ML-r2SCAN meta-GGA predicts that lithium magnesium telluride (Li2Mg2Te3) (Cmcm) has a hole effective mass mp* of 1.04 m_0.

ML-r2SCAN meta-GGA gives Zn4Ga2SiAg2O10 (P-1) a hole effective mass mp* of 4.6 m_0.

ML-r2SCAN meta-GGA predicts that Ag2TaNbO6 (P4/mmm) has a hole effective mass mp* of 1.77 m_0.

ML-r²SCAN+rVV10 predicts that magnesium scandium hafnium telluride (MgSc2HfTe6) (C2/m) has a hole effective mass mp* of 0.35 m_0.

ML-r2SCAN meta-GGA gives Sr2CaBiN (P4/mmm) a hole effective mass mp* of 0.266 m_0.

ML-r²SCAN+U gives sodium vanadium fluoride (NaVF4) (P21/c) a hole effective mass mp* of 19.3 m_0.

ML-r2SCAN meta-GGA gives La3NaSiSe3 (I4132) a hole effective mass mp* of 1.20 m_0.

ML-r²SCAN+rVV10 predicts that Ca2BeN2 (Ibam) has a hole effective mass mp* of 0.99 m_0.

ML-r2SCAN meta-GGA predicts that Li8Fe7RhF48 (R-3) has a hole effective mass mp* of 16.5 m_0.

ML-r²SCAN+rVV10 predicts that cesium thallium plutonium selenide (Cs3TlPu2Se6) (C2/m) has a hole effective mass mp* of 1.97 m_0.

ML-r²SCAN+rVV10 gives N7H8MnO7 (P3221) a hole effective mass mp* of 13.2 m_0.

ML-r2SCAN meta-GGA predicts that AgCrHfS4 (Pm) has a hole effective mass mp* of 0.81 m_0.

ML-r²SCAN+rVV10 gives Rb6K6Br2Cl4O3 (Pm) a hole effective mass mp* of 3.8 m_0.

ML-r2SCAN meta-GGA gives barium indium chloride (Ba2InCl7) (C2/c) a hole effective mass mp* of 7.3 m_0.

ML-r2SCAN meta-GGA predicts that YBa3B9O18 (I-4) has a hole effective mass mp* of 10.6 m_0.

ML-r2SCAN meta-GGA predicts that potassium beryllium vanadium oxide (KBeVO4) (Pna21) has a hole effective mass mp* of 4.5 m_0.

ML-r²SCAN+rVV10 gives mercury indium sulfide (HgIn2S4) (I-4) a hole effective mass mp* of 1.03 m_0.

ML-r2SCAN meta-GGA predicts that DGG (Dy3Ga5O12) (Ia-3d) has a hole effective mass mp* of 5.6 m_0.

ML-r2SCAN meta-GGA gives rubidium lithium vanadium oxide (RbLi6VO6) (P-3m1) a hole effective mass mp* of 2.19 m_0.

ML-r2SCAN meta-GGA predicts that H16C12NO2 (I-4m2) has a hole effective mass mp* of 11.2 m_0.

ML-r²SCAN+rVV10 predicts that C9H12Cu2N8O3 (P-1) has a hole effective mass mp* of 12.4 m_0.

ML-r2SCAN meta-GGA gives rubidium plutonium fluoride (RbPuF6) (R-3) a hole effective mass mp* of 38 m_0.

ML-r²SCAN+rVV10 predicts that WLi2P2O6 (P-3m1) has a hole effective mass mp* of 3.00 m_0.

ML-r²SCAN+rVV10 predicts that rubidium lanthanum bismuth sulfide (Rb4La3BiS8) (R-3m) has a hole effective mass mp* of 1.65 m_0.

ML-r²SCAN+rVV10 predicts that manganese titanium sulfide (MnTiS3) (P4/ncc) has a hole effective mass mp* of 1.33 m_0.

ML-r2SCAN meta-GGA predicts that Cu2LiAsS4 (I-42m) has a hole effective mass mp* of 0.89 m_0.

ML-r2SCAN meta-GGA predicts that strontium niobium oxide (Sr4Nb2O9) (P-1) has a hole effective mass mp* of 11.3 m_0.

ML-r²SCAN+U predicts that zinc tungsten molybdenum sulfide (Zn2WMoS6) (P21/c) has a hole effective mass mp* of 1.28 m_0.

ML-r²SCAN+rVV10 predicts that sodium lanthanum tin chloride (Na2LaSnCl8) (P-1) has a hole effective mass mp* of 7.5 m_0.

ML-r2SCAN meta-GGA gives Sc2SrSi3O10 (P21/m) a hole effective mass mp* of 6.0 m_0.

ML-r²SCAN+rVV10 predicts that Cd4K6Si3Se13 (R3m) has a hole effective mass mp* of 2.06 m_0.

ML-r²SCAN+rVV10, without spin-orbit coupling, averaged at 300 K, over all directions gives zinc cobalt mercury selenide (ZnCoHg3Se5) (C2/c) a ⟨mh*⟩ of 1.05 m_0.